Neural-network predictions (not first-principles results).

ML-r²SCAN run on Ba2GaGe [No. 11], (010) surface plane finished: work function = 1.93 eV
ML-HSE06 with spin–orbit coupling run on interface of Cd0.4375Zn0.5625Se with CdSe, pseudomorphic on AlP(001) (remark: this method failed a lab check) finished: conduction band lineup (CdSe measured from Zn0.5625Cd0.4375Se) = -0.50 eV
an ML model of a dielectric-dependent hybrid with spin–orbit coupling run on interface of β-In0.5Al1.5O3 with β-In0.5Al0.5GaO3, pseudomorphic on β-Al0.75Ga1.25O3(001) (remark: this method failed a lab check) finished: conduction band lineup (β-Al0.5In0.5GaO3 measured from β-Al1.5In0.5O3) = -0.86 eV
ML-HSE run on Ca7Ge2TaN9 [No. 11] finished: predicted energy gap = 3.15 eV
ML-r2SCAN+rVV10 with HSE06 band edges run on tetragonal Ba2OTe(001)/tetragonal CuGaS2(110) heterostructure finished: valence band lineup (Ba2OTe measured from CuGaS2) = 0.16 eV
ML-HSE06 with spin–orbit coupling run on Si0.125Ge0.875/Al0.8125Ga0.1875As0.5P0.5 on Si0.5Ge0.5(001) (remark: this method failed a lab check) finished: valence band lineup (Si0.125Ge0.875 measured from Al0.8125Ga0.1875As0.5P0.5) = 1.26 eV
ML-r2SCAN+rVV10 with HSE06 band edges run on Zr2SeS3 [No. 31], N substitutional on S, in the growth that favours it most (remark: further charges may be stable) finished: formation energy with the Fermi level at midgap = 0.98 eV
ML-r²SCAN run on CdIn2O4 [No. 74], (001) surface plane finished: ionisation energy = 6.46 eV
ML-r2SCAN+rVV10 with HSE06 band edges run on ML PtS2/ZrTe2 interface (remark: this method failed a lab check) finished: ΦBn = 0.79 eV
ML-r2SCAN with HSE06 band edges run on ZnV2O6 [No. 12], Zn on the vanadium site, in the growth that favours it most (remark: further charges may be stable) finished: formation energy with the Fermi level at midgap = 4.43 eV
ML-r²SCAN run on TaFeAs2 [Pnma] finished: electron-phonon resistivity at 300 K = 95 μΩ-cm
ML-r²SCAN run on Li2Ti2VN5 [No. 36], at 300 K finished: lattice contribution to thermal conductivity in the isotopically pure limit = 9.2 W/mK